Bi₂Ca₂S₅ (P3̄m1, no. 164)
functional: ML-r2SCAN+rVV10
vibrational contribution to the free energy at 298 K: -22 meV per atom

GaNiF₅ (C2/c, no. 15)
functional: ML-r2SCAN+U
vibrational contribution to the free energy at 298 K: 25 meV per atom

SnNiSe₃ (C2/m, no. 12)
functional: ML-r2SCAN+rVV10
vibrational contribution to the free energy at 298 K: -34 meV per atom

LuGaV2O8 (I-4m2)
functional: ML-r²SCAN
vibrational contribution to the free energy at 298 K: 47 meV per atom